Surrogate-model predictions

Q: What does surrogate r²SCAN+rVV10 give for tetragonal InGaSb2 (001) [zincblende (100)] on a cubic PbTe (100) substrate?
A: The W_sep is 0.68 J/m².

Q: What does surrogate r²SCAN+rVV10 give for hexagonal Be (0001) on a cubic TiIr3 (110) substrate?
A: The W_sep is 5.21 J/m².

Task: estimate the surrogate r²SCAN+rVV10 result for cubic ScPd3 (100) on a tetragonal KN3 (112) substrate (remark: this method failed a lab check: work of separation).
Answer: W_sep 0.77 J/m²

Q: What does surrogate r²SCAN+rVV10 give for P63/mmc TiSe(10-10) on I4/m Ta4N5(001)?
A: The W_sep is 1.1 J/m².

Q: What does surrogate r²SCAN+rVV10 give for orthorhombic ZrTe5 (010) on an InSe (0001) [P63/mmc] substrate (remark: this method failed a lab check: work of separation)?
A: The W_sep is 0.19 J/m².

Q: What does surrogate r²SCAN+rVV10 give for P63/mmc Mg(10-11) on P6/mmm ZrB2(10-11)?
A: The W_sep is 2.18 J/m².

Task: estimate the surrogate r²SCAN+rVV10 result for cubic Nb3Al2C (110) on a cubic HoHg (110) substrate.
Answer: W_sep 2.86 J/m²

Task: estimate the surrogate r²SCAN+rVV10 result for tetragonal Ca4As2O (001) on a cubic LiH (100) substrate.
Answer: W_sep 0.43 J/m²

Task: estimate the surrogate r²SCAN+rVV10 result for orthorhombic Rb2PtS2 (011) on a tetragonal La2O2Te (103) substrate.
Answer: W_sep 0.42 J/m²

Task: estimate the surrogate r²SCAN+rVV10 result for cubic BeS (110) on an InSe (0001) [P63/mmc] substrate.
Answer: W_sep 0.22 J/m²

Task: estimate the surrogate r²SCAN+rVV10 result for cubic YbPd (111) on a rhombohedral KNO3 (11-20) substrate (remark: this method failed a lab check: work of separation).
Answer: W_sep 1.16 J/m²

Q: What does surrogate r²SCAN+rVV10 give for Ni (111) deposited on WO2 (111) (tugarinovite structure) (remark: this method has passed no lab check, and failed one on pairs that react)?
A: The W_sep is 2.19 J/m².

Task: estimate the surrogate r²SCAN+rVV10 result for tetragonal Ta2B (001) on a cubic VN (100) substrate.
Answer: W_sep 4.14 J/m²

Task: estimate the surrogate r²SCAN+rVV10 result for cubic ZrMo2 (111) on a cubic HfIr3 (111) substrate.
Answer: W_sep 5.84 J/m²

Q: What does surrogate r²SCAN+rVV10 give for I41/amd MoB(001) on F-43m ZrCoBi(100) (remark: this method failed a lab check: work of separation)?
A: The W_sep is 3.05 J/m².

Task: estimate the surrogate r²SCAN+rVV10 result for orthorhombic K2SO4 (100) on a cubic Mg2GeO4 (111) substrate.
Answer: W_sep 1.38 J/m²